# Predictions of a model fitted to DFT (not first-principles results)

ML-r²SCAN+rVV10 predicts that amorphous Bi58Nb19W14Ta9 oxide (remark: a learned potential made the glass) has a gravimetric density of 7.42 g cm⁻³.